Estimates only: a machine-learned model predicted what each named method would give, and no value below is a calculation or measurement. Some random noise has been added.

For an interface between Mo3Ge and SiGe(110) containing an interstitial Mn atom (remark: an idealized interface), the ML-predicted r2SCAN solute segregation energy (energy with the dopant at its preferred interface site less that with it in the semiconductor) is about -2.90 eV.
The ML-predicted r2SCAN value of the segregation energy (minimum dopant energy over interface sites minus its energy within the semiconductor) for a single B interstitial at the interface of Nb3Ga (relaxed from COD 1522559) on Si(111) (remark: an idealized interface) is about -4.0 eV.
Here the bulk-to-interface segregation energy for a single F interstitial located at the Si(100)/Er5Si3 boundary (remark: an idealized interface) is given by ML-predicted r2SCAN as -3.59 eV.
ML-predicted r2SCAN predicts the bulk-to-interface transfer energy (dopant energy at the best interface site minus that in the semiconductor) for substitutional Sn at the interface of Si(110) with an overlayer of HfZn2 (remark: an idealized interface) to be -0.3 eV.
With exchange and correlation described by ML-predicted r2SCAN, the segregation energy (best interface site versus semiconductor bulk, negative values favour pile-up) for Mo at an interstitial site at the interface between PdBi2 and SiGe(110) (remark: an idealized interface) is about -1.6 eV.
Result for interstitial Co at the interface that Si(110) forms with PdSi (remark: an idealized interface), ML-predicted r2SCAN level, interface segregation energy: -1.3 eV.
For a system consisting of a single Pd interstitial at the buried interface of TaB2-covered Si(100) (remark: an idealized interface), the ML-predicted r2SCAN dopant segregation energy (positive if the dopant prefers the semiconductor interior to every interface site) is about -2.1 eV.
Next is B on a host lattice site at the interface of CaAl2 (relaxed from COD 1010450) on Si(111) (remark: an idealized interface), where ML-predicted r2SCAN puts the interface segregation energy at about -0.2 eV.
ML-predicted r2SCAN predicts the segregation energy (final minus initial energy as the dopant leaves the semiconductor interior for the best interface site) for the TiGe2/Ge(111) heterointerface hosting an extra Ta atom between lattice sites (remark: an idealized interface) to be about -3.3 eV.
If you need the interface segregation energy (referenced to the dopant inside the semiconductor, negative if the best interface site attracts it) for an interface between Pd and Si(100) containing one Be atom in place of a host Si atom (remark: an idealized interface), ML-predicted r2SCAN gives -2.19 eV.
In the case of the S_Si substitutional defect at the interface between V and SiGe(110) (remark: an idealized interface), the segregation energy per dopant atom from ML-predicted r2SCAN is about -3.24 eV.
For the segregation energy (minimum dopant energy over interface sites minus its energy within the semiconductor) for one P atom in place of a host Si atom at the junction of ScPt3 and Si(100) (remark: an idealized interface), the ML-predicted r2SCAN value is -1.0 eV.
With exchange and correlation described by ML-predicted r2SCAN, the energy of segregation (dopant at the optimal interface site minus dopant in the semiconductor) for one Mn atom in an interstitial position at the Si(100) face beneath a layer of CaAl2 (remark: an idealized interface) is -1.01 eV.
When an extra B atom between lattice sites in the interfacial region of V3Ge/Si(110) (remark: an idealized interface) is treated with ML-predicted r2SCAN, the segregation energy (minimum dopant energy over interface sites minus its energy within the semiconductor) is -3.4 eV.
